A fitted model's guesses for materials that may not exist (not first-principles results).

With ML-DFT (r2SCAN), we obtain for B6 Ga2 Mn1 O4 S9 (Ibca, no. 73) (remark: without LO-TO splitting) a highest-frequency Γ mode without LO–TO splitting of 1233 cm^-1.
With ML-DFT (r2SCAN), we obtain for Cr2 Ge1 In1 Ti4 (R-3m, no. 166) (remark: without LO-TO splitting) a highest-frequency Γ mode without LO–TO splitting of 291 cm^-1.
Calculations on Bi8 La1 Ni8 Sr3 (P-421m, no. 113) with ML-DFT (r2SCAN) (remark: without LO-TO splitting) yield a highest-frequency Γ mode without LO–TO splitting of 205 cm^-1.
Calculations on Cs2 Ge6 K1 Mn1 N6 (P21/c, no. 14) with ML-DFT (r2SCAN) (remark: without LO-TO splitting) yield a highest-frequency Γ mode without LO–TO splitting of 864 cm^-1.
With ML-DFT (r2SCAN), we obtain for SiB14As2Ru3O32 (Pnma) (remark: without LO-TO splitting) a highest-frequency Γ mode without LO–TO splitting of 1593 cm^-1.
Calculations on Be1 Ga2 O4 (I-4, no. 82) with ML-DFT (r2SCAN) (remark: without LO-TO splitting) yield a highest-frequency Γ mode without LO–TO splitting of 838 cm^-1.
Calculations on Br3 Cs1 Ti1 (C2/m, no. 12) with ML-r2SCAN+U+rVV10 (remark: without LO-TO splitting) yield a highest-frequency Γ mode without LO–TO splitting of 248 cm^-1.
With ML-r2SCAN+rVV10, we obtain for InSCl (R3m) (remark: without LO-TO splitting) a highest-frequency Γ mode without LO–TO splitting of 313 cm^-1.
Calculations on BaCaGe2O6 (P4/mmm) with ML-r2SCANh (remark: without LO-TO splitting) yield a highest-frequency Γ mode without LO–TO splitting of 775 cm^-1.
With ML-r2SCANh, we obtain for SiSnH10C5O3 (P-1, no. 2) (remark: without LO-TO splitting) a highest-frequency Γ mode without LO–TO splitting of 3229 cm^-1.
Calculations on Nd4 Sb8 Zn3 (P-42m, no. 111) with ML-DFT (r2SCAN) (remark: without LO-TO splitting) yield a highest-frequency Γ mode without LO–TO splitting of 195 cm^-1.
With ML-DFT (r2SCAN), we obtain for HfAl5GaSeS9 (P2/m) (remark: without LO-TO splitting) a highest-frequency Γ mode without LO–TO splitting of 504 cm^-1.
With ML-hybrid DFT (HSE06), we obtain for As2 B3 Cu1 S2 (P-4m2, no. 115) (remark: without LO-TO splitting) a highest-frequency Γ mode without LO–TO splitting of 754 cm^-1.
Calculations on MoN6H8O4·2H2O (P-1, no. 2) with ML-r2SCAN+rVV10 (remark: without LO-TO splitting) yield a highest-frequency Γ mode without LO–TO splitting of 3463 cm^-1.
With ML-r2SCAN+U, we obtain for Fe1 O6 Sr3 Y1 (P21/m, no. 11) (remark: without LO-TO splitting) a highest-frequency Γ mode without LO–TO splitting of 616 cm^-1.
With ML-r2SCAN+U, we obtain for Co1 F4 Tl2 (C2/m, no. 12) (remark: without LO-TO splitting) a highest-frequency Γ mode without LO–TO splitting of 419 cm^-1.
Calculations on Mo1 O8 V2 (P-3m1, no. 164) with ML-r2SCAN+U (remark: without LO-TO splitting) yield a highest-frequency Γ mode without LO–TO splitting of 1065 cm^-1.
Calculations on Cu1 Li1 O2 Se2 Sm2 (P-4m2, no. 115) with ML-DFT (r2SCAN) (remark: without LO-TO splitting) yield a highest-frequency Γ mode without LO–TO splitting of 546 cm^-1.
With ML-r2SCANh, we obtain for Se8 Si1 Sn6 (F-43m, no. 216) (remark: without LO-TO splitting) a highest-frequency Γ mode without LO–TO splitting of 370 cm^-1.
Calculations on Fe2TeO6 (iron(III) tellurate) (Pbcn, no. 60) with ML-DFT (r2SCAN) (remark: without LO-TO splitting) yield a highest-frequency Γ mode without LO–TO splitting of 761 cm^-1.
With ML-DFT (r2SCAN), we obtain for Zn2CoSb2 (I4/mmm) (remark: without LO-TO splitting) a highest-frequency Γ mode without LO–TO splitting of 222 cm^-1.
With ML-r2SCAN+U, we obtain for Ba2 La1 O18 Pa3 Sr4 Tl2 (P21/c, no. 14) (remark: without LO-TO splitting) a highest-frequency Γ mode without LO–TO splitting of 701 cm^-1.
Calculations on CaSiO3 (monocalcium silicate) (P-1, no. 2) with ML-r2SCANh (remark: without LO-TO splitting) yield a highest-frequency Γ mode without LO–TO splitting of 1085 cm^-1.
Calculations on Br10 Co1 Y6 (P-1, no. 2) with ML-r2SCAN+rVV10 (remark: without LO-TO splitting) yield a highest-frequency Γ mode without LO–TO splitting of 264 cm^-1.